Within ML-DFT-r2SCAN, Li1 O6 Os1 Pr2 [P21/c] (remark: without LO-TO splitting) is found to have a top zone-centre optical mode of 708 cm^-1.
Zn2Sn3O8 [C2/m] was studied in ML-DFT-r2SCAN (remark: without LO-TO splitting), where its top zone-centre optical mode equals 663 cm^-1.
Within ML-r2SCAN+rVV10, Ge2 Sb1 Sc1 Te6 [R3] (remark: without LO-TO splitting) is found to have a top zone-centre optical mode of 266 cm^-1.
Within ML-DFT-HSE06, Cl4 La6 O20 Zn1 [P-1] (remark: without LO-TO splitting) is found to have a top zone-centre optical mode of 1143 cm^-1.